| compound | symmetry | functional | elastic stiffness constant C13 [GPa] |
|---|---|---|---|
| Pd₄Sn₄In₉Cd₃Ta | I4/mmm | ML-r²SCAN | 56 |
| Ga₂Ni₂Cr | P2/m | ML-r²SCAN | 81 |
| SnLa₁₅Ge₂Te₈S₄ | I4/m | ML-r²SCAN | 35 |
| Hf4W3Cl | C2 | ML-r²SCAN | 99 |
| AuZnRbS₂ | Cccm | ML-r²SCAN | 18 |
| U3Al9Fe4Co3 | P1 | ML-r²SCAN | 58 |
| Y₄CdNi₃Sr₂ | R3m | ML-r²SCAN | 30 |
| Sn₂MnMgO₆ | R3 | ML-r2SCAN+U and HSE06 | 89 |
| Bi₃GaScLa₃ | P6̄m2 | ML-r²SCAN | 31 |
| Sc2ZnSnGe3O12 | P4/m | ML-r²SCAN | 115 |
| SnAlTi₄O₂ | P6̄m2 | ML-r²SCAN | 104 |
| SnGaNi | P2₁/m | ML-r²SCAN | 71 |
| SnSc₃C | I4/mcm | ML-r²SCAN | 47 |
| AgZnInS3 | Cm | ML-r2SCAN+rVV10 | 54 |
| TaCoPdPt | Pmmm | ML-r²SCAN | 178 |
| TaMn₂O₄ | C2/c | ML-r2SCAN+U | 113 |
| Al₂Zn₁₅Nd₂ | R3̄m | ML-r²SCAN | 46 |
| GeP₃Pd₄ | Pm | ML-r²SCAN | 108 |
| LaIn₃B₄O₁₂ | P2₁/m | ML-r2SCAN+U | 113 |
| Sn₃B₆O₁₄ | P1 | ML-r²SCAN | 26 |
| Ti₃Sc₃GeB | P3 | ML-r²SCAN | 61 |
| GaHg₂CuS₄ | Pmn2₁ | ML-r²SCAN | 50 |
| Sc₄SnN | C2/c | ML-r²SCAN | 47 |
| LaAg3Zn3 | P63/m | ML-r²SCAN | 61 |